Estimates, from a fitted model

For each compound: ML-estimated Vickers hardness [GPa]; ML-estimated thermal conductivity λ [W m⁻¹ K⁻¹]; ML-estimated shear modulus G [GPa]; ML-estimated Debye characteristic temperature [K]; ML-estimated formation enthalpy [eV/atom]
Na7VSi6H2O19 5.1 2.37 30.9 498 -2.62
Hf0.12Zr0.88B2 20.3 106 235 873 -1.07
TaC0.9306N0.0094 16.2 57 219 590 -0.74
RbNiSb3 2.62 12.6 18.0 180 -0.30
SrSb2O4 2.80 1.92 18.3 241 -2.05
Mn0.94Fe0.06TiO3 (R-3) 6.1 3.75 69 553 -2.83
InAu5 1.79 70 23.1 150 -0.07
praseodymium dodecaboride 33.6 72 191 990 -0.30
Fe2WC4 18.3 18.3 159 619 0.07
CeEuAgS3 1.93 1.12 28.6 242 -1.89
Rh0.99Re0.01 0.98 145 151 491 0.00
SiNbPt2Sn2 6.3 11.1 55 257 -0.58
Fe1.9095Ni0.1005Mn0.03Mo2.98O8 6.3 4.67 55 433 -1.86
Er2TlSiPd5 4.07 15.2 43.3 232 -0.87
Ce3GdMg2 0.95 4.88 17.4 166 -0.10
La3Nb2V2P3O22 5.4 2.16 36.6 390 -2.98
Tb3Ga 1.87 6.3 26.0 189 -0.43
Co3S2 3.86 5.3 61 432 -0.41
SmCr0.93Ge2.97Ga0.03 5.1 3.00 57 287 -0.49
GeC 24.4 536 164 741 0.12
Hf0.98Sc0.02 (P6/mmm) 2.23 21.8 57 248 -0.08
Al12Se 2.79 47.1 36.8 425 -0.16
Cd3S2Br2 0.76 0.93 13.7 175 -0.87
Nb0.99Rh0.01 0.99 42.7 34.8 269 -0.04
BaCeKS3 (Pnma) 1.81 1.31 20.2 236 -2.24
Ce2Mn3Ge5 4.53 3.56 53 313 -0.57
Ca0.97Sr0.03F2 1.77 7.2 42.0 502 -4.24
ZrHfMo2C4 18.5 19.3 176 637 -0.64
ReAsRu 9.7 8.9 109 359 -0.14
H5P3O10 2.36 2.22 15.2 370 -1.84
LaRh 1.82 32.6 20.2 181 -0.71
Hf0.4Ti0.6C 26.9 34.6 186 690 -1.00